Surrogate-model predictions

matlockite-type PbBrF(001) with a hexagonal NbAu2(10-11) overlayer was studied in surrogate r2SCAN+rVV10 (remark: this method failed a lab check: work of separation), where its interfacial work of separation equals 0.7 J/m^2.

Within surrogate r2SCAN+rVV10, trigonal Ge2As2Te5(0001) with a CsCl-type YbPd(111) overlayer (remark: this method failed a lab check: work of separation) is found to have an interfacial work of separation of 1.6 J/m^2.

Within surrogate r2SCAN+rVV10, Fm-3m Th(110) on Pm-3m SrMg(100) is found to have an interfacial work of separation of 1.6 J/m^2.

a CoAl(110)/M′-fergusonite-structured YTaO4(−111) stack was studied in surrogate r2SCAN+rVV10 (remark: this method failed a lab check: a work of adhesion's change between two substrates), where its interfacial work of separation equals 0.8 J/m^2.

Fm-3m ErSb(100) on P42/mnm CoGa3(001) was studied in surrogate r2SCAN+rVV10, where its interfacial work of separation equals 1.9 J/m^2.

Within surrogate r2SCAN+rVV10, a Ga(010)/lithium niobate-structured LiTaO3(11−20) stack (remark: this method failed a lab check: a work of adhesion's change between two substrates) is found to have an interfacial work of separation of 0.9 J/m^2.

cubic AlAs(110) with a cubic Li2Te(110) overlayer was studied in surrogate r2SCAN+rVV10, where its interfacial work of separation equals 0.4 J/m^2.

cubic LuRh2(110) with a face-centered cubic Ag(110) overlayer was studied in surrogate r2SCAN+rVV10, where its interfacial work of separation equals 3.1 J/m^2.

Pm-3m YMg(110) on Cmcm TaB(111) was studied in surrogate r2SCAN+rVV10, where its interfacial work of separation equals 3.1 J/m^2.

cubic ZrN(100) with a B2 TiRe(111) overlayer was studied in surrogate r2SCAN+rVV10, where its interfacial work of separation equals 3.4 J/m^2.

tetragonal Mn2Au(110) with an orthorhombic SrSn(001) overlayer was studied in surrogate r2SCAN+rVV10, where its interfacial work of separation equals 1.4 J/m^2.

Within surrogate r2SCAN+rVV10, C15 NdMg2(111) with a hexagonal Co(0001) overlayer is found to have an interfacial work of separation of 3 J/m^2.

Within surrogate r2SCAN+rVV10, cubic K2Se(110) with an orthorhombic Sr3P4(010) overlayer is found to have an interfacial work of separation of 0.7 J/m^2.

CsCl-type NdZn(100) with a cubic FeNi3(111) overlayer was studied in surrogate r2SCAN+rVV10, where its interfacial work of separation equals 3.3 J/m^2.

tetragonal CuGaS2(110) with a rock-salt InTe(110) overlayer was studied in surrogate r2SCAN+rVV10 (remark: this method failed a lab check: work of separation), where its interfacial work of separation equals 0.6 J/m^2.

fcc Pd(100) with a D03 LaMg3(100) overlayer was studied in surrogate r2SCAN+rVV10, where its interfacial work of separation equals 3.8 J/m^2.

P6/mmm LaGa2(10-12) on C2/m BiSe2(100) was studied in surrogate r2SCAN+rVV10 (remark: this method failed a lab check: work of separation), where its interfacial work of separation equals 2.5 J/m^2.

Within surrogate r2SCAN+rVV10, orthorhombic Pd3Te2(010) with a β′-NbRu(101) overlayer is found to have an interfacial work of separation of 2.9 J/m^2.

trigonal Ta2C(01-11) with a cubic TiIr3(111) overlayer was studied in surrogate r2SCAN+rVV10, where its interfacial work of separation equals 4.7 J/m^2.

Pm-3m Ti3InN(110) on Fd-3m MgRh2O4(110) was studied in surrogate r2SCAN+rVV10 (remark: this method failed a lab check: work of separation), where its interfacial work of separation equals 5.6 J/m^2.

Within surrogate r2SCAN+rVV10, trigonal Si3N4(10-10) with an orthorhombic PtGe(001) overlayer (remark: this method failed a lab check: work of separation) is found to have an interfacial work of separation of 2.1 J/m^2.

Within surrogate r2SCAN+rVV10, orthorhombic YBO3(100) with a fcc Co(111) overlayer (remark: this method failed a lab check: work of separation) is found to have an interfacial work of separation of 1.2 J/m^2.

Within surrogate r2SCAN+rVV10, P63/mmc Nb2GaC(0001) on Fm-3m MgS(100) (remark: this method failed a lab check: work of separation) is found to have an interfacial work of separation of 1.9 J/m^2.

P-6m2 MoP(10-10) on P-6m2 TaN(10-10) was studied in surrogate r2SCAN+rVV10, where its interfacial work of separation equals 1.1 J/m^2.